Surrogate-model predictions for real and hypothetical materials

ML-DFT (r2SCAN) gives the (-111) surface of Rb2PdTe8O26 (P-1) (from the bulk band edges) a VBM depth below vacuum of 7.21 eV.
ML-DFT (r2SCAN) gives the (116) surface of InGe2NbO8 (I-4m2) (from the bulk band edges) a VBM depth below vacuum of 8.00 eV.
ML-hybrid DFT (HSE06) gives the tetragonal Mg2CaF6(211) surface (P4_2/mnm, No. 136) (from the bulk band edges) a VBM depth below vacuum of 10.36 eV.
ML-hybrid DFT (HSE06) gives the trigonal W2Te3Se(11-20) surface (P3m1, No. 156) (from the bulk band edges) a VBM depth below vacuum of 4.99 eV.
ML-r²SCAN+U predicts that the (01-12) surface of CuFeO2 (R-3m) (from the bulk band edges) has a VBM depth below vacuum of 5.21 eV.
ML-hybrid DFT (HSE06) predicts that the rhombohedral TiTl3Sb3S8(01-18) surface (R-3m, No. 166) (from the bulk band edges) has a VBM depth below vacuum of 4.78 eV.
ML-hybrid DFT (HSE06) predicts that the trigonal Nb3MnLi3O7(11-20) surface (P3m1, No. 156) (from the bulk band edges) has a VBM depth below vacuum of 3.90 eV.
ML-DFT (r2SCAN) gives the hexagonal Gd2Nb7Si7Ag7O38(10-10) surface (P6_3/mmc, No. 194) (from the bulk band edges) a VBM depth below vacuum of 6.54 eV.
ML-r²SCAN+U predicts that the orthorhombic NbTb3O7(011) surface (C222_1, No. 20) (from the bulk band edges) (remark: 4f levels left out) has a VBM depth below vacuum of 6.49 eV.
ML-DFT (r2SCAN) predicts that the monoclinic Fe2AgKS4(010) surface (Pc, No. 7) (from the bulk band edges) has a VBM depth below vacuum of 5.58 eV.
ML-hybrid DFT (HSE06) gives the trigonal Ce2N2Se(0001) surface (P-3m1, No. 164) (from the bulk band edges) a VBM depth below vacuum of 6.68 eV.
ML-r²SCAN+rVV10 gives the monoclinic SnGa3MgP5(010) surface (P2_1/c, No. 14) (from the bulk band edges) a VBM depth below vacuum of 5.27 eV.
ML-hybrid DFT (HSE06) gives the orthorhombic InScBa2S5(100) surface (Cmc2_1, No. 36) (from the bulk band edges) a VBM depth below vacuum of 5.47 eV.
ML-DFT (r2SCAN) predicts that the hexagonal NiSrO2(10-10) surface (P6_3/mmc, No. 194) (from the bulk band edges) has a VBM depth below vacuum of 3.54 eV.
ML-hybrid DFT (HSE06) gives the monoclinic WLu2O6(010) surface (P2/c, No. 13) (from the bulk band edges) a VBM depth below vacuum of 8.49 eV.
ML-hybrid DFT (HSE06) predicts that the tetragonal InBa3Se4Br(101) surface (I4/mcm, No. 140) (from the bulk band edges) has a VBM depth below vacuum of 5.95 eV.
ML-hybrid DFT (HSE06) gives the monoclinic YNaRb2Cl6(011) surface (P2_1/c, No. 14) (from the bulk band edges) a VBM depth below vacuum of 7.70 eV.
ML-r²SCAN+U predicts that the orthorhombic FeO(OH)·H2O(010) surface (Cmc2_1, No. 36) (from the bulk band edges) has a VBM depth below vacuum of 5.84 eV.
ML-hybrid DFT (HSE06) gives the (001) surface of LaZn4Ga3Cu2Te10 (I-4) (from the bulk band edges) a VBM depth below vacuum of 4.98 eV.
ML-DFT (r2SCAN) gives the monoclinic AgBa2O4F5(10-1) surface (P2_1, No. 4) (from the bulk band edges) a VBM depth below vacuum of 5.73 eV.
ML-r²SCAN+rVV10 predicts that the rhombohedral Bi8Sm7TbTe21S3(10-10) surface (R-3, No. 148) (from the bulk band edges) (remark: 4f levels left out) has a VBM depth below vacuum of 5.24 eV.
ML-hybrid DFT (HSE06) gives the monoclinic FeB4O7(20-1) surface (P2_1/m, No. 11) (from the bulk band edges) a VBM depth below vacuum of 6.68 eV.
ML-r²SCAN+rVV10 gives the (112) surface of Sr4PbSe5 (I4/mmm) (from the bulk band edges) a VBM depth below vacuum of 4.35 eV.
ML-DFT (r2SCAN) gives the triclinic Mo2S5(110) surface (P1, No. 1) (from the bulk band edges) a VBM depth below vacuum of 5.47 eV.
ML-r²SCAN+U gives the (010) surface of CaCrGe2O6 (P21/c) (from the bulk band edges) a VBM depth below vacuum of 4.75 eV.
ML-DFT (r2SCAN) predicts that the monoclinic Gd3ONSe2(100) surface (C2/m, No. 12) (from the bulk band edges) has a VBM depth below vacuum of 5.86 eV.
ML-hybrid DFT (HSE06) gives the trigonal Zn2Si2SbAs3(10-10) surface (P-3, No. 147) (from the bulk band edges) a VBM depth below vacuum of 4.85 eV.
ML-hybrid DFT (HSE06) gives the monoclinic YCdSe2Br(100) surface (C2/m, No. 12) (from the bulk band edges) a VBM depth below vacuum of 6.71 eV.
ML-hybrid DFT (HSE06) predicts that the (001) surface of ScNb3Al3VO13 (P-1) (from the bulk band edges) has a VBM depth below vacuum of 4.15 eV.
ML-DFT (r2SCAN) gives the cubic IrAsF6(110) surface (Fm-3m, No. 225) (from the bulk band edges) a VBM depth below vacuum of 6.88 eV.
ML-DFT (r2SCAN) predicts that the monoclinic Zn2MgSe3(010) surface (Cc, No. 9) (from the bulk band edges) has a VBM depth below vacuum of 6.14 eV.
ML-hybrid DFT (HSE06) predicts that the (010) surface of BaLa2MoO6 (P21/c) (from the bulk band edges) has a VBM depth below vacuum of 3.71 eV.